formula  symmetry  case  functional  remark  result
HgAs3O8  P21/c  interstitial As  ML-HSE  further charges may be stable  trap level Et − Ev (0/-) 2.71 eV
Pmmn Cu3Sn(001) on P-6m2 InSe(0001)  -  -  ML-r²SCAN+rVV10  this method failed a lab check  work of separation W_sep 0.37 J m⁻²
bcc W(110)/monoclinic Ba3P14(010) junction  -  -  ML-r²SCAN+rVV10  this method failed a lab check  work of separation W_sep 2.69 J m⁻²
AlAu2Sr  R-3m, No. 166  -  ML-r²SCAN  -  K0 64 GPa
hexagonal Hf5Si3(0001)/rhombohedral Sb2TeSe2(0001) contact  -  -  ML-r²SCAN+rVV10 with HSE06 band edges  this method failed a lab check  Schottky barrier height for electrons -0.01 eV
zinc sulfide (ZnS)  P4/nmm, No. 129  (103)-oriented surface  ML-r²SCAN+rVV10  -  VBM depth below vacuum 6.10 eV
TiW3Si2  Fmm2  neutral Si vacancy, Si-rich  ML-r²SCAN  -  E_f 2.83 eV
stack with a mixed oxide of samarium (75%) and cerium (25%) between amorphous SiO2 and amorphous HfO2  -  -  ML-r²SCAN  a learned potential made the glass; this method failed a lab check; the HfO2 is largely crystalline  Vt shift -0.492 V